Estimates, from a fitted model

For each compound: ML-estimated relative permittivity; ML-estimated highest phonon frequency [cm-1]; ML-estimated Debye temperature Θ_D [K]
Sr<sub>6</sub>Nb<sub>3</sub>LaB<sub>2</sub>S<sub>18</sub> = 18 791 270
Ba<sub>2</sub>Ca<sub>3</sub>Nb<sub>4</sub>O<sub>15</sub> = 49 888 440
SnTe<sub>0.99</sub>Cl<sub>0.01</sub> = 170 41.3 200
NaCl0.94Br0.06 = 5.8 182 300
Bi<sub>0.8</sub>Y<sub>0.2</sub>VO<sub>4</sub> = 32 921 330
SmEr<sub>4</sub>Ti<sub>5</sub>NbO<sub>20</sub> = 34 847 490
Ba<sub>0.06</sub>Pb<sub>0.94</sub>F<sub>2</sub> = 31 294 210
Ba<sub>2</sub>CeRuO<sub>6</sub> = 27 743 360
TmO<sub>3</sub> = 11 991 370
Bi0.47Sr0.53FeO2.935 = 37 647 390
Ba<sub>2</sub>Pr<sub>0.8</sub>Ce<sub>0.018</sub>NbTb<sub>0.2</sub>O<sub>6.036</sub> = 45 785 370
PrZrNbO<sub>6</sub> = 33 829 450
Rb<sub>2</sub>CdGe<sub>2</sub>O<sub>6</sub> = 7.7 841 310